A machine-learned model estimated all of the following values to approximate the stated functional; they are not calculations or measurements. Some random noise has been added.

When the complex formed when the Nb interstitial joins a cluster of three N substituted next to a vacancy in Si (elemental silicon) is treated with ML-estimated HSE06, the neutral-interstitial binding energy is 1.85 eV.
In this work, the capture energy (drop in energy on adding one neutral interstitial to the neutral cluster) for interstitial C trapped by a cluster of four P substituted next to a vacancy in Si at the ML-estimated HSE06 level is 0.44 eV.
According to ML-estimated HSE06, the binding energy of the complex (neutral pair from neutral constituents, energy cost of separating the pair) for a selenium substitutional on silicon paired with an interstitial boron atom in zinc-blende SiGe (alloy with ordered site occupancy) equals about 0.6 eV.
Within the ML-estimated HSE06 approximation, the binding energy of the complex (energy cost of separating the pair) for neutral pair from neutral constituents for the Ni-W pair (Ni_Ge–W_Si) in zinc blende SiGe (ordered alloy structure) takes the value 0.6 eV.
This section concerns Nb at an interstitial site trapped by the NV complex in α-Ge, whose trapping energy (energy released when the neutral cluster binds one more neutral interstitial) in ML-estimated HSE06 is 4.32 eV.
This section concerns the Hf interstitial trapped by the P2V complex in α-germanium (remark: all defects neutral), whose interstitial-to-cluster binding energy in ML-estimated HSE06 is 3.5 eV.
ML-estimated HSE06 attachment energy (one extra neutral interstitial joining a neutral cluster, positive if bound) for one C atom in an interstitial position held at the Al2V cluster in Ge: about 5.40 eV.
For a vacancy decorated with two As and two Sn on adjacent substitutional sites in α-germanium (remark: all defects neutral), the total binding energy at the ML-estimated HSE06 level of theory is about 4.2 eV.
Note on interstitial fluorine complexed with interstitial gold (F(i)–Au(i)) in zinc blende Si0.5Ge0.5 (ordered alloy): binding energy Eb (energy released on pairing) for neutral defects with ML-estimated HSE06 is 1.4 eV.
With the ML-estimated HSE06 functional, the pairing energy for neutral pair from neutral constituents (energy cost of separating the pair) for interstitial Cr next to interstitial Ru in diamond cubic Si (Fd-3m) works out to 1.1 eV.
For a system consisting of a manganese atom occupying a germanium lattice site neighboring hydrogen at an interstitial site in zinc-blende SiGe (alloy in an ordered configuration), the ML-estimated HSE06 complex binding energy for neutral defects (positive = bound) is 2.60 eV.
For a system consisting of Ag(i)–Hf(Ge) in diamond-cubic Ge (No. 227), the ML-estimated HSE06 binding energy (energy released on pairing) for neutral defects is 2.1 eV.
Within ML-estimated HSE06, the complex binding energy for neutral defects (isolated defects minus complex) for the Hf(i)-Sn(Ge) associate in Ge (germanium) comes to 0.5 eV.
The short answer is that the ML-estimated HSE06 binding energy (positive if they attract) (between neutral defects) for the Fe–Zn complex (Fe_Ge–Zn_i) in α-germanium is 1.7 eV.
